Machine-learning estimates, not calculations

Task: estimate the ML-predicted r2SCAN+rVV10 result for hexagonal NbAu₂(112̄0)/tetragonal Ca₄As₂O(101) (remark: this method failed a lab check: work of separation).
Answer: work of separation W_sep 1.78 J/m2

Q: What does ML-predicted r2SCAN+rVV10 give for body-centered cubic W(100)/half-Heusler ZrCoBi(100) (remark: this method failed a lab check: work of separation)?
A: The work of separation W_sep is 3.69 J/m2.